- SrAl₂Te₄ (space group I4/mmm), T/K = 300: ML-r2SCAN+rVV10 isotope-pure lattice thermal conductivity (LTC) 1.89 W/(m·K)
- (102̄)-oriented InPoI surface (space group P2₁/c): ML-r2SCAN+rVV10 valence band maximum below the vacuum level 5.84 eV
- Ir(001) deposited on B-terminated ZrB₂(0001): ML-r2SCAN+rVV10 (remark: this method failed a lab check) work of separation W_sep 5.81 J m-2
- Cmc2₁ BaZnF₄(010)/P4/nmm SnO(001) junction: ML-r2SCAN+rVV10 with HSE06 band edges valence band offset Ev(BaZnF₄) − Ev(SnO) -4.88 eV